Surrogate-model predictions

[ML-predicted HSE06] 3C-SiC (space group F-43m), complex formed by an arsenic-on-silicon substitution and a scandium-on-carbon substitution: binding energy (positive if they attract) (As_Si(+1) + Sc_C(0) → As_Si–Sc_C(+1)) = 0.87 eV
[ML-predicted HSE06] monoclinic HfO2, complex formed by a silver-on-hafnium substitution and the nickel interstitial: binding energy (positive if they attract) (between neutral defects) = 5.33 eV
[estimated HSE06] cubic diamond (C), complex formed by the beryllium interstitial and the chromium interstitial: binding energy (positive if they attract) (Fermi level at mid-gap) = 1.14 eV
[surrogate HSE06] monoclinic ZrO2, complex formed by a gallium-on-oxygen substitution and a gallium-on-zirconium substitution: binding energy (positive if they attract) (Fermi level at the conduction band's bottom) = 0.67 eV
[estimated HSE06] ZB GaAs, complex formed by a germanium-on-gallium substitution and an yttrium-on-gallium substitution: binding energy (positive if they attract) (between neutral defects) = 0.03 eV
[surrogate HSE06] molybdenite (MoS2) (space group P63/mmc), complex formed by a fluorine-on-sulfur substitution and a selenium-on-sulfur substitution: binding energy (positive if they attract) (Fermi level at mid-gap) = 0.05 eV
[ML-predicted HSE06] alpha-quartz SiO2 (space group P3221), complex formed by a carbon-on-oxygen substitution and a calcium-on-silicon substitution: binding energy (positive if they attract) (Fermi level at mid-gap) = 2.52 eV
[ML-predicted HSE06] beta-Si3N4 (space group P63/m), Fe on Si's site next to O on N's site: binding energy (positive if they attract) (between neutral defects) = 4.38 eV
[ML-estimated HSE06] wurtzite ZnO (space group P63mc), Mg on Zn's site next to interstitial Mn: binding energy (positive if they attract) (Fermi level at mid-gap) = 0.06 eV
[ML-HSE06] beta-Ga2O3 (space group C2/m), Li on Ga's site next to Y on Ga's site: binding energy (positive if they attract) (Li_Ga(0) + Y_Ga(0) → Li_Ga–Y_Ga(0)) = 0.57 eV
[ML-HSE06] anatase TiO2, complex formed by a germanium-on-titanium substitution and the hydrogen interstitial: binding energy (positive if they attract) (Ge_Ti(0) + H_i(+1) → Ge_Ti–H_i(+1)) = 0.1 eV
[estimated HSE06] 3C-GaP, complex formed by an iron-on-gallium substitution and an yttrium-on-gallium substitution: binding energy (positive if they attract) (Fe_Ga(-1) + Y_Ga(0) → Fe_Ga–Y_Ga(-1)) = 0.09 eV
[ML-predicted HSE06] diamond-cubic Ge (space group Fd-3m), S on Ge's site next to W on Ge's site: binding energy (positive if they attract) (S_Ge(0) + W_Ge(+1) → S_Ge–W_Ge(+1)) = 1.38 eV
[ML-estimated HSE06] alpha-GaN, complex formed by a fluorine-on-nitrogen substitution and the beryllium interstitial: binding energy (positive if they attract) (Fermi level at the valence band's top) = -1.8 eV
[estimated HSE06] diamond cubic Si, complex formed by a substitutional scandium atom and the manganese interstitial: binding energy (positive if they attract) (Sc_Si(-1) + Mn_i(+1) → Sc_Si–Mn_i(0)) = 1.01 eV
[ML-predicted HSE06] zinc-blende SiGe (space group F-43m), interstitial F next to interstitial vanadium (V, which isn't a vacancy), an ordered alloy: binding energy (positive if they attract) (F_i(-1) + vanadium_i(+1) → F_i–vanadium_i(0)) = 0.81 eV
[surrogate HSE06] fluorite CeO2, complex formed by a scandium-on-cerium substitution and the fluorine interstitial: binding energy (positive if they attract) (Sc_Ce(0) + F_i(0) → Sc_Ce–F_i(0)) = 1.14 eV
[estimated HSE06] sphalerite ZnSe, complex formed by a sulfur-on-selenium substitution and a tin-on-zinc substitution: binding energy (positive if they attract) (between neutral defects) = 0.37 eV
[surrogate HSE06] tetragonal SnO, complex formed by a manganese-on-tin substitution and the hydrogen interstitial: binding energy (positive if they attract) (Mn_Sn(0) + H_i(+1) → Mn_Sn–H_i(+1)) = 0.27 eV
[estimated HSE06] HfZrO4 (space group Pc), complex formed by a nitrogen-on-oxygen substitution and an yttrium-on-hafnium substitution, ordered mixed crystal: binding energy (positive if they attract) (N_O(+5) + Y_Hf(-1) → N_O–Y_Hf(+4)) = 0.93 eV
[ML-estimated HSE06] ZnTe (space group F-43m), In on Zn's site next to Si on Zn's site: binding energy (positive if they attract) (In_Zn(+1) + Si_Zn(-2) → In_Zn–Si_Zn(-1)) = 0.74 eV
[estimated HSE06] InGaZnO4 (space group P2/m), complex formed by an arsenic-on-indium substitution and a fluorine-on-oxygen substitution, ordered mixed crystal: binding energy (positive if they attract) (As_In(+2) + F_O(+1) → As_In–F_O(+3)) = -0.57 eV
[ML-estimated HSE06] rutile SnO2 (space group P42/mnm), N on O's site next to Sr on Sn's site: binding energy (positive if they attract) (N_O(+2) + Sr_Sn(-1) → N_O–Sr_Sn(+1)) = 3.21 eV
[surrogate HSE06] quartz-type GeO2, complex formed by a boron-on-germanium substitution and a silicon-on-oxygen substitution: binding energy (positive if they attract) (B_Ge(-1) + Si_O(+1) → B_Ge–Si_O(0)) = 2.61 eV